Properties predicted by machine learning (not simulated directly):

[ML-r²SCANh] Sc₇La₇Sr₂GeB₁₄O₄₅ in R3̄: electronic permittivity = 3.59
[ML-r2SCAN] Cu₅BO₃Se in P2₁/c: electronic permittivity by r2SCAN = 7.37
[ML-r2SCAN] ZnNa₂SiTe₄ in I4̄2m: electronic permittivity by r2SCAN = 7.40
[ML-r2SCAN] Sr₃Gd₂TeMoO₁₂ in P2₁/m: electronic permittivity = 4.13